Surrogate-model predictions (not first-principles results)

Calculations on Ca₂SO₅ (P2₁/m, no. 11) with ML-DFT-r2SCAN yield an optical permittivity ε_opt of 2.80. Calculations on Y₃AuO₆ (P1̄, no. 2) with ML-DFT-r2SCAN yield a formation energy from the elements of -3.03 eV atom⁻¹.